Values estimated by a neural network

| Compound | Symmetry | Case | Method | Remark | Result |
|---|---|---|---|---|---|
| amorphous Ge28As31Te32Se9 (at.%) | - | - | an ML model of a learned potential | - | ρ_mass 5.0 g cm⁻³ |
| orthorhombic Ba2Pd2Al | No. 43 | barium vacancy diffusion, path: the easiest | ML-r2SCAN on a learned potential's paths | - | diffusion barrier 0.4 eV |
| Ti3Si2O10 | Cmm2 | - | ML-r2SCANh | - | ion-clamped dielectric constant 5.0 |
| TiCrGaC | Imm2 | - | ML-r²SCAN | - | shear modulus 110 GPa |
| cubic MoS7F48 | No. 229 | - | ML-r²SCAN | - | hole effective mass 25 m0 |
| orthorhombic Mg4SiS6 | No. 46 | - | ML-r²SCAN | - | mean linear CTE at 300 K 12 ppm/°C |
| NaPr5O8 | P21/c | (011) surface, from the bulk band edges | ML-HSE | 4f levels left out | ionisation energy 5.5 eV |
| tetragonal Th5TaRu4 | No. 123 | - | ML-r²SCAN | - | free-carrier plasma frequency 3.9 eV |
| monoclinic Sc2V3O8 | No. 12 | - | ML-r2SCAN+U and HSE06 | - | ε_s 19 |
| AgCuCdSiTe4 | I-4 | N on Te's site | ML-HSE | further charges may be stable | (0/−) CTL above the VBM 0.0 eV |
| orthorhombic Sr3GaP3 | No. 64 | - | ML-r2SCAN+rVV10 | - | electron effective mass 0.5 m0 |
| La7CuI12 | R-3 | - | ML-HSE | - | estimated E_gap 0.1 eV |
| tetragonal Ba2BeZnH8 | No. 129 | - | ML-r²SCAN | - | hole effective mass 0.9 m0 |
| trigonal La2HfOs2O10 | No. 156 | - | ML-r²SCAN | - | electron effective mass 3 m0 |
| Ba3In2P4 | Pnma | (120) surface, from the bulk band edges | ML-HSE | - | ionisation energy 3.6 eV |
| hexagonal GaN(10-10)/cubic ZrOS(100) junction | - | - | ML-r2SCAN+rVV10 | this method failed a lab check | work of separation per unit area 2.0 J/m² |
| ScPSe4 (2L) | - | - | ML-r2SCAN+rVV10 | this method failed a lab check | separation energy per unit area 0.25 J/m² |
| CoAl(110) deposited on Ta-terminated ε-TaN-type TaN(0001) | - | - | ML-r2SCAN+rVV10 | this method failed a lab check | interface separation energy 5.3 J/m² |
| cubic Ni4TiThO8 | No. 216 | neutral point defect V_O, O-rich | ML-r2SCAN+U | - | ΔE_f 5.3 eV |
| cubic SrCaAuP | No. 216 | (100) slab | ML-RPBE | - | hydrogen adsorption energy calculated with the RPBE functional 0.1 eV |
| amorphous Zr69B31 oxynitride with 19% N | - | - | ML-r2SCAN+rVV10 | a learned potential made the glass | E_form -2.9 eV atom⁻¹ |
| rhombohedral K2BaCr2O8 | No. 166 | - | ML-r2SCAN+rVV10 | - | E_form -2.4 eV atom⁻¹ |
| amorphous Si0.93Al0.07O0.28N1.12 | - | - | ML-r2SCAN+rVV10 | a learned potential made the glass | E_form -1.4 eV atom⁻¹ |
| cubic ordered Zn0.125Cd0.875Te | No. 216 | - | ML-r2SCAN+rVV10 | - | mean linear CTE at 300 K 5 ppm/°C |